# Neural-network predictions for materials that may not exist (not simulated directly)

With ML-r2SCAN+rVV10 with HSE06 band edges, we obtain for PbI2 monolayer in contact with Ca2N (remark: this method failed a lab check) an electron barrier of 0.85 eV. Calculations on monolayer Sb2Te3 on Td-MoTe2 with ML-r2SCAN+rVV10 with HSE06 band edges (remark: this method failed a lab check) yield an electron barrier of 0.32 eV. Calculations on BiOI monolayer in contact with As(0001) with ML-r2SCAN+rVV10 with HSE06 band edges (remark: this method failed a lab check) yield an electron barrier of -0.18 eV. Calculations on GeS monolayer in contact with RhTe2 with ML-r2SCAN+rVV10 with HSE06 band edges (remark: this method failed a lab check) yield an electron barrier of 1.71 eV. With ML-r2SCAN+rVV10 with HSE06 band edges, we obtain for MoSe2 monolayer in contact with VN(100) (remark: this method failed a lab check) an electron barrier of 0.34 eV. With ML-r2SCAN+rVV10 with HSE06 band edges, we obtain for h-BN monolayer in contact with CoSi2(111) (remark: this method failed a lab check) an electron barrier of 3.82 eV. With ML-r2SCAN+rVV10 with HSE06 band edges, we obtain for WSi2N4 monolayer in contact with Td-MoTe2 (remark: this method failed a lab check) an electron barrier of 1.68 eV. Calculations on MoS2 monolayer in contact with NiTe2 with ML-r2SCAN+rVV10 with HSE06 band edges (remark: this method failed a lab check) yield an electron barrier of 0.54 eV. Calculations on monolayer h-BN on NiSi2(110) with ML-r2SCAN+rVV10 with HSE06 band edges (remark: this method failed a lab check) yield an electron barrier of 3.38 eV. With ML-r2SCAN+rVV10 with HSE06 band edges, we obtain for Bi2Se3 monolayer in contact with Fe(110) (remark: this method failed a lab check) an electron barrier of -0.59 eV. With ML-r2SCAN+rVV10 with HSE06 band edges, we obtain for Bi2Te3 monolayer in contact with NiAl(110) (remark: this method failed a lab check) an electron barrier of -0.73 eV. Calculations on MoS2 monolayer in contact with Fe(110) with ML-r2SCAN+rVV10 with HSE06 band edges (remark: this method failed a lab check) yield an electron barrier of 0.76 eV. With ML-r2SCAN+rVV10 with HSE06 band edges, we obtain for PdS2 monolayer in contact with Rh(100) (remark: this method failed a lab check) an electron barrier of 0.78 eV. Calculations on monolayer MoSSe (S side down) on Al(100) with ML-r2SCAN+rVV10 with HSE06 band edges (remark: this method failed a lab check) yield an electron barrier of 0.39 eV. With ML-r2SCAN+rVV10 with HSE06 band edges, we obtain for BiOI monolayer in contact with IrO2(110) (remark: this method failed a lab check) an electron barrier of 0.02 eV. Calculations on SnSe2 monolayer in contact with In(101) with ML-r2SCAN+rVV10 with HSE06 band edges (remark: this method failed a lab check) yield an electron barrier of 0.03 eV. Calculations on ZrS2 monolayer in contact with VN(100) with ML-r2SCAN+rVV10 with HSE06 band edges (remark: this method failed a lab check) yield an electron barrier of 0.31 eV. With ML-r2SCAN+rVV10 with HSE06 band edges, we obtain for PdSe2 monolayer in contact with Pb(100) (remark: this method failed a lab check) an electron barrier of 0.68 eV. Calculations on WSi2N4 monolayer in contact with Au(110) with ML-r2SCAN+rVV10 with HSE06 band edges (remark: this method failed a lab check) yield an electron barrier of 1.26 eV. Calculations on monolayer antimonene on Pb(110) with ML-r2SCAN+rVV10 with HSE06 band edges (remark: this method failed a lab check) yield an electron barrier of 0.64 eV. Calculations on PdS2 monolayer in contact with NbSe2 with ML-r2SCAN+rVV10 with HSE06 band edges (remark: this method failed a lab check) yield an electron barrier of 1.49 eV. Calculations on SnS2 monolayer in contact with Cd(10-10) with ML-r2SCAN+rVV10 with HSE06 band edges (remark: this method failed a lab check) yield an electron barrier of 0.14 eV. With ML-r2SCAN+rVV10 with HSE06 band edges, we obtain for WS2 monolayer in contact with In(001) (remark: this method failed a lab check) an electron barrier of 0.48 eV. Calculations on monolayer BiOBr on 1T-TaSe2 with ML-r2SCAN+rVV10 with HSE06 band edges (remark: this method failed a lab check) yield an electron barrier of 0.17 eV. With ML-r2SCAN+rVV10 with HSE06 band edges, we obtain for ZrS2 monolayer in contact with TiSe2 (remark: this method failed a lab check) an electron barrier of 0.48 eV. Calculations on InSe monolayer in contact with Cu(110) with ML-r2SCAN+rVV10 with HSE06 band edges (remark: this method failed a lab check) yield an electron barrier of 0.18 eV. With ML-r2SCAN+rVV10 with HSE06 band edges, we obtain for MoSe2 monolayer in contact with ZrSiSe (remark: this method failed a lab check) an electron barrier of 1.19 eV. With ML-r2SCAN+rVV10 with HSE06 band edges, we obtain for monolayer h-BN on Ir(100) (remark: this method failed a lab check) an electron barrier of 3.79 eV. With ML-r2SCAN+rVV10 with HSE06 band edges, we obtain for monolayer SnS on W(111) (remark: this method failed a lab check) an electron barrier of 0.83 eV. With ML-r2SCAN+rVV10 with HSE06 band edges, we obtain for PtTe2 monolayer in contact with CuZn(110) (remark: this method failed a lab check) an electron barrier of 0.75 eV. With ML-r2SCAN+rVV10 with HSE06 band edges, we obtain for HfS2 monolayer in contact with Ta(111) (remark: this method failed a lab check) an electron barrier of 0.45 eV. With ML-r2SCAN+rVV10 with HSE06 band edges, we obtain for TiS3 monolayer in contact with AuAl2(111) (remark: this method failed a lab check) an electron barrier of 0.13 eV.